Machine-learning estimates, not calculations

ML-r2SCAN predicts that mobile interstitial P [+1] in Ge (diamond-cubic) has a diffusion barrier of 0.47 eV.